Machine-learning estimates (not simulated directly)

With ML-r2SCAN meta-GGA, we obtain for Sc2Fe6Tc6Mo6C5 in R-3m a cohesive energy of 5.9 eV per atom.